Within ML-r2SCAN, Ta₂Mn₃Be in P6₃/mmc is found to have an incompressibility of 150 GPa.
Within ML-r2SCAN, Ca₂Ru₅B₄ in Fmmm is found to have an incompressibility of 170 GPa.
Pm-3n Nb3Pt(100) on I4/mmm Dy2O2Te(101) was studied in ML-r2SCAN+rVV10 with HSE06 band edges (remark: this method failed a lab check; 4f levels left out), where its Schottky barrier Φn equals 0.31 eV.
Within ML-r2SCAN+rVV10 with HSE06 band edges, P4/mmm SrNb4O6(001) on P42/mnm GeO2(110), fit 3 (remark: this method failed a lab check) is found to have a Schottky barrier Φn of 0.12 eV.
Within ML-r2SCAN+U, the (001) surface of YCuMnO4 in P2/m is found to have an IP of 5.68 eV.
Hf3Y on amorphous Al2O3 with 7 O/nm² between them was studied in ML-r2SCAN (remark: a learned potential made the glass), where its unrelaxed interfacial separation energy per unit area equals 2.70 J/m2.
Within ML-r2SCAN+rVV10, amorphous Sb48Ge15Se30Te7 (remark: a learned potential made the glass) is found to have an E of 26.9 GPa.
LiAl₂Co₃F₁₅ in P4/mmm was studied in ML-r2SCAN+U and HSE06, where its static relative permittivity equals 6.9.
The (11-2) surface of NiZr2S4 in Cm was studied in ML-r2SCAN, where its surface formation energy equals 0.65 J/m2.
the hexagonal BaAg₅(112̄1)/c-BN(110) interface was studied in ML-r2SCAN+rVV10 with HSE06 band edges (remark: this method failed a lab check), where its Schottky barrier Φn equals 1.83 eV.
Within ML-r2SCAN, the (110) surface of Bi3AlO in Cmcm is found to have a workfunction of 4.12 eV.
YMnSiO₅ in C2/c was studied in ML-r2SCAN, where its estimated VBM–CBM gap equals 1.64 eV.
Within ML-r2SCAN+rVV10, a-Ga₃₀.₅Zn₁₁.₉O₅₇.₆ (remark: a learned potential made the glass) is found to have a formation energy per atom of -1.90 eV per atom.
Within ML-r2SCAN, LiScHfS4 in Imma is found to have a high-frequency dielectric constant ε∞ (r2SCAN) of 6.10.
Ta₁₂WO₃₃ in C2 was studied in ML-r2SCAN, where its static relative permittivity equals 34.4.
Dilute-limit Si incorporation in magnesium metal in P6₃/mmc was studied in ML-r2SCAN, where its solution energy relative to the elemental solute equals 0.08 eV.